Surrogate-model predictions

{"formula": "ScSi(001) covered by LaNi2(111)", "xc": "ML-predicted r2SCAN+rVV10", "ideal work of separation [J m-2]": 2.05}
{"formula": "R-3m GeSb2Te4(0001) on Fm-3m MgO(100)", "xc": "ML-predicted r2SCAN+rVV10", "ideal work of separation [J m-2]": 0.3}
{"formula": "Nb(110) on LiGaO2(100)", "xc": "ML-predicted r2SCAN+rVV10", "remark": "this method failed a lab check: a work of adhesion's change between two substrates", "ideal work of separation [J m-2]": 2.43}
{"formula": "DyCl3(021) covered by ScAl3(111)", "xc": "ML-predicted r2SCAN+rVV10", "remark": "this method failed a lab check: work of separation", "ideal work of separation [J m-2]": 0.58}
{"formula": "cubic CdSe(100) covered by PbS(110)", "xc": "ML-predicted r2SCAN+rVV10", "ideal work of separation [J m-2]": 0.63}
{"formula": "hexagonal La(0001) covered by TiSe(10-10)", "xc": "ML-predicted r2SCAN+rVV10", "ideal work of separation [J m-2]": 1.8}
{"formula": "Fm-3m PbTe(100) on Pnna GeAsSe(001)", "xc": "ML-predicted r2SCAN+rVV10", "ideal work of separation [J m-2]": 0.29}
{"formula": "CaTi2O4(001) covered by NbSe2(0001)", "xc": "ML-predicted r2SCAN+rVV10", "ideal work of separation [J m-2]": 1.83}
{"formula": "Bi(0001) covered by TaO2(101)", "xc": "ML-predicted r2SCAN+rVV10", "ideal work of separation [J m-2]": 0.64}
{"formula": "Li(110) on CaZrO3(001)", "xc": "ML-predicted r2SCAN+rVV10", "remark": "this method failed a lab check: a work of adhesion's change between two substrates", "ideal work of separation [J m-2]": 1.12}
{"formula": "Ca2AsI(10-14) covered by CdZnTe2(001) [zincblende (100)]", "xc": "ML-predicted r2SCAN+rVV10", "ideal work of separation [J m-2]": 0.71}
{"formula": "Pt(100) covered by MgB2(10-11)", "xc": "ML-predicted r2SCAN+rVV10", "ideal work of separation [J m-2]": 4.51}
{"formula": "WC(10-10) covered by SrHg(100)", "xc": "ML-predicted r2SCAN+rVV10", "ideal work of separation [J m-2]": 2.64}
{"formula": "WC(10-10) covered by Nb3Pt(110)", "xc": "ML-predicted r2SCAN+rVV10", "ideal work of separation [J m-2]": 5.53}
{"formula": "Al2TiO5(010) covered by Cu6Sn5(100)", "xc": "ML-predicted r2SCAN+rVV10", "remark": "this method failed a lab check: work of separation", "ideal work of separation [J m-2]": 0.62}
{"formula": "NdS2(100) covered by Nd2O2Se(01-11)", "xc": "ML-predicted r2SCAN+rVV10", "ideal work of separation [J m-2]": 1.19}
{"formula": "SrTiO3(100) covered by Pb2OClF(010)", "xc": "ML-predicted r2SCAN+rVV10", "ideal work of separation [J m-2]": 0.42}
{"formula": "Zn(0001) on anatase-structured TiO2(101)", "xc": "ML-predicted r2SCAN+rVV10", "remark": "this method failed a lab check: a work of adhesion's change between two substrates", "ideal work of separation [J m-2]": 0.57}
{"formula": "Fm-3m Au(110) on Fd-3m C(111)", "xc": "ML-predicted r2SCAN+rVV10", "remark": "this method failed a lab check: work of separation", "ideal work of separation [J m-2]": 1.55}
{"formula": "Cu2ZnSnS4(001) covered by Cu2HgGeS4(001)", "xc": "ML-predicted r2SCAN+rVV10", "ideal work of separation [J m-2]": 1.05}
{"formula": "Al3Sc(111) on PbO(001)", "xc": "ML-predicted r2SCAN+rVV10", "remark": "this method failed a lab check: a work of adhesion's change between two substrates", "ideal work of separation [J m-2]": 0.52}
{"formula": "Cu3Ge(001) covered by PtTe2(0001)", "xc": "ML-predicted r2SCAN+rVV10", "ideal work of separation [J m-2]": 1.05}
{"formula": "P63/mmc V2AlC(0001) on Pm-3m LaB6(111)", "xc": "ML-predicted r2SCAN+rVV10", "ideal work of separation [J m-2]": 3.97}
{"formula": "Fm-3m Al(111) on Pm-3m MgAg(100)", "xc": "ML-predicted r2SCAN+rVV10", "ideal work of separation [J m-2]": 1.89}